Estimated by a model fitted to DFT

Within estimated r2SCAN+rVV10, Ni(111) on Mo2N(101) (anti-anatase structure) (remark: this method has passed no lab check, and failed one on pairs that react) is found to have an ideal work of separation of 3.7 J/m^2.
Within estimated r2SCAN+rVV10, NiAl(110) on NaCl(001) (rock salt structure) (remark: this method failed a lab check: a work of adhesion's change between two substrates) is found to have an ideal work of separation of 0.3 J/m^2.
I4/mmm Bi2O2Te(112) on P-3m1 SnSe2(0001) was studied in estimated r2SCAN+rVV10, where its ideal work of separation equals 0.4 J/m^2.
Within estimated r2SCAN+rVV10, Fm-3m CoSi2(111) on Fm-3m SrSe(100) (remark: this method failed a lab check: work of separation) is found to have an ideal work of separation of 0.7 J/m^2.